Output of a DFT surrogate for possibly hypothetical materials (not simulated directly):

ML-r2SCAN with HSE06 band edges gives a missing N atom (VN) in orthorhombic Be2 La1 N4 Nb1 (Pmn21, No. 31) (remark: further charges may be stable) a (0/-) thermodynamic transition level above the valence band edge of 3.05 eV.

ML-HSE gives Ca6Zn3Cd3O16 (Cm) an estimated band gap of 2.94 eV.